Estimates, from a fitted model

For each compound: ML-estimated energy gap [electronvolts]; ML-estimated heat of formation [eV/atom]; ML-estimated bulk modulus [GPa]
potassium tantalum niobium sulfide (KTaNb2S6) 0.57 -1.33 44.8
ordered Cd0.25Hg0.75Te 0.13 -0.23 41.6
aluminum nickel selenide (Al0.9Ni0.1Se) 1.73 -0.86 51
barium sodium vanadium arsenide (Ba5Na3VAs6) 0.55 -1.01 35.2
Na2SnGe2Se6 1.93 -0.63 21.6
Cs3Ta9(TeO8)4 3.73 -2.52 88
Rb2MnF0.15Cl5.85 1.99 -1.67 13.6
K3Y3As4S16 2.36 -1.08 24.2
FeSiAg2Se4 1.71 -0.37 54
Cd3As1.54P0.46 0.14 -0.15 58
Ba2GdAl3O8 5.86 -3.49 97
Sr2GdSb0.94Ta0.06O6 4.07 -3.01 142
Cs6TmBrO4 2.97 -1.97 24.9
Al0.9Ga2.1Fe 0.32 -0.24 102
Cs2SiCl5.76F0.24 [Fm-3m, No. 225] 5.74 -1.94 10.5
Ca14Ta2Si7N22 3.50 -1.44 121